Output of a DFT surrogate for possibly hypothetical materials (not calculations)

1. Sc(0001)/anatase-type TiO2(101): ML-r2SCAN+rVV10 with HSE06 band edges electron barrier 0.0 eV
2. CuZn(110)/corundum-type Al2O3(11−20): ML-r2SCAN+rVV10 with HSE06 band edges electron barrier 3.2 eV
3. Al(111)/CaWO4(001): ML-r2SCAN+rVV10 with HSE06 band edges electron barrier 0.8 eV
4. Sn(100)/Mg2SiO4(100): ML-r2SCAN+rVV10 with HSE06 band edges electron barrier 3.5 eV
5. Au(001)/SrO(110): ML-r2SCAN+rVV10 with HSE06 band edges electron barrier 2.4 eV
6. Zn(0001)/PbF2(110): ML-r2SCAN+rVV10 with HSE06 band edges electron barrier 2.1 eV
7. Rh(001)/LiYF4(112): ML-r2SCAN+rVV10 with HSE06 band edges electron barrier 4.5 eV
8. RuAl(110)/LaOCl(001): ML-r2SCAN+rVV10 with HSE06 band edges electron barrier 1.7 eV